compound & space group & theory & remark & result \\
\hline
GaAsSb (56.25% Sb)/AlGaAs (68.75% Al) interface on In0.8125Ga0.1875As0.3125P0.6875(110) & - & ML-HSE06 with spin–orbit coupling & this method failed a lab check & electron barrier from the first layer into the second 0.16 eV \\
orthorhombic V2C(111) deposited on SiHf(110) [F-43m] & - & ML-r2SCAN+rVV10 & this method failed a lab check & work of separation 3.81 J/m² \\
ZrMnRuRh & F-43m & ML-r2SCAN meta-GGA & - & plasma frequency 3.94 eV \\
CS & P63/mmc & ML-r2SCAN+rVV10 & - & mean lattice thermal conductivity with one isotope of each element at 300 K by the Boltzmann equation in r2SCAN 33 W/(m K) \\
ZnCu4Si2Te3Se4 & P4/nmm & ML-HSE06 hybrid DFT & - & electronic permittivity 8.2 \\
FeCa(OH)3Cl & P21/m & ML-r2SCAN+rVV10 and HSE06 & - & electronic permittivity 2.86 \\
Cs6TaB2Mo2Au8 & R3 & ML-r2SCAN meta-GGA & - & plasma frequency 1.59 eV \\
1L MoS2/Tl(10-10) & - & ML-r2SCAN+rVV10 with HSE06 band edges & this method failed a lab check & electron barrier 0.24 eV \\
LiEuAsS3 & P21/c & ML-HSE06 hybrid DFT & - & predicted band gap 1.79 eV \\
Yb on Ga2AsP(110) & - & ML-r2SCAN meta-GGA & - & interface energy -2.30 J/m² \\
C12H5Br5O2Se6 & P-1 & ML-r2SCAN+rVV10 & - & mean electron mass 3.0 electron masses \\
CuAl2TaS4 & P-3m1 & ML-r2SCAN meta-GGA & - & shear modulus 28.9 GPa \\